formula	space group	system	theory	remark	result
BaAg6Au6	Immm	-	ML-r2SCAN	-	room-temperature resistivity 11.1 micro-ohm cm
P63/mmc Ti(0001) on R-3m AgInO2(01-12)	-	-	ML-r2SCAN+rVV10 with HSE06 band edges	this method failed a lab check	barrier height ΦBn -0.27 eV
Ba2CuIn6NaO13	P1	-	ML-r2SCAN+U	without LO-TO splitting	highest Γ-point phonon frequency 639 cm^-1
Mn3CoSi4	P31	(10-10) surface	ML-r2SCAN	-	surface energy σ 1.94 J m⁻²